formula  functional  remark  result
tetragonal BPO<sub>4</sub> (100)/orthorhombic YCuS<sub>2</sub> (100) heterojunction  ML-r2SCAN+rVV10 with HSE06 band edges  -  valence band step from YCuS<sub>2</sub> to BPO<sub>4</sub> -5.42 eV
cubic Ar (100)/monoclinic CaGa<sub>4</sub>O<sub>7</sub> (110) heterojunction  ML-r2SCAN+rVV10 with HSE06 band edges  -  valence band step from CaGa<sub>4</sub>O<sub>7</sub> to Ar -3.89 eV
cubic Rb<sub>3</sub>AuO (110)/trigonal La<sub>2</sub>O<sub>3</sub> (0001) heterojunction  ML-r2SCAN+rVV10 with HSE06 band edges  -  valence band step from La<sub>2</sub>O<sub>3</sub> to Rb<sub>3</sub>AuO 2.71 eV
monoclinic GdNbO<sub>4</sub> (110)/hexagonal MoS<sub>2</sub> (0001) heterojunction  ML-r2SCAN+rVV10 with HSE06 band edges  4f levels left out  valence band step from MoS<sub>2</sub> to GdNbO<sub>4</sub> -0.65 eV